crystal; symmetry; theory; Re(ε) at 633 nm
Zr7Zn3PS14; P-3m1; ML-r²SCAN; 10
La3FeGa3Ge2; P-62m; ML-r²SCAN; 8
EuNi2P2; I4/mmm; ML-r²SCAN; 0
Hf2GeBi; P42/mnm; ML-r²SCAN; 8
Al2In5Cu3Bi5; P63mc; ML-r²SCAN; -22
Sc2Ge2Zn3; Pmmm; ML-r²SCAN; 5
NbV2Ir2; R-3m; ML-r²SCAN; 3
Zr3Au; Pm-3m; ML-r²SCAN; -12
Co2Ge; P-1; ML-r²SCAN; -1
Na3In2Ga; Cmcm; ML-r²SCAN; -4
Ir2Si3; Pca21; ML-r²SCAN; 13
La8P3Te4S; R-3m; ML-r²SCAN; 4
Ca2GeAl3; R-3m; ML-r²SCAN; -8
Sr2PtZn4In3; P-4m2; ML-r²SCAN; -10
Y2GeSe; P-6m2; ML-r²SCAN; 6
Ca3Ga2Al4; C2/m; ML-r²SCAN; 1
Zr3Ge2AsSeS2; P4/nmm; ML-r²SCAN; 9
Y2Ni2PtRh; P-3; ML-r²SCAN; -3
UNiGa; P63/mmc; ML-r²SCAN; 0
inverse perovskite La3SnN; -; ML-r2SCAN+rVV10; 2
YPd2ZnSi2; P-3m1; ML-r²SCAN; -5
Sr8PdN4; R-3m; ML-r2SCAN+rVV10; 6
Sr4Al8GaMo6Pt; R3m; ML-r²SCAN; 4
Ca2Pd6GaAs; R-3m; ML-r²SCAN; -1
Ni2Ir3Ge5; Ibam; ML-r²SCAN; 4
Ag4RuRa2In; R-3m; ML-r²SCAN; -3
YHf2Fe; P1; ML-r²SCAN; 2
Pb2BiAuTe2Se3; Pmmn; ML-r2SCAN+rVV10; 13
Ba5YAl4In5Ag3; P1; ML-r²SCAN; -1
Dy2MnInC; P4/mmm; ML-r²SCAN; 6
YMgPdGa; F-43m; ML-r²SCAN; -5
SrCa16Y3Mg4; Fddd; ML-r²SCAN; -9